Estimates, from a fitted model

ML-estimated static permittivity
Ca2LaO6Sb, 18.4
Cs2K3CoCl7, 5.7
Ta2S5, 20.1
MnFeO3, 18.9
CuH2 (P21/c), 11.1
BiMgS(PS4), 18.3
ZnZrNb2O8, 26.1
Ca4Cr3InO10, 14.6
BaHf0.58Ge0.42O3, 20.8
In2TeMo2As4O18, 14.4
BaY2Ge3O10, 10.6
MgCoF4, 5.7
I5As, 8.1
Ca2Tb0.7Sm0.3NbCe0.018O6.04, 27.8
CsSb0.06Ga2.94, 30.7
Be4Ga3O9Rb (Pnma), 7.7
CaAsPO5, 9.0
NbTiBO6, 34.0
Ca2MgMoO6, 19.7
AlScMoSO8, 7.9
Y0.1Hf0.9O1.943, 23.7
TlBrO4, 12.0
Sr2MgS7Ge2, 9.3
Cd0.92Zn0.08As2, 17.0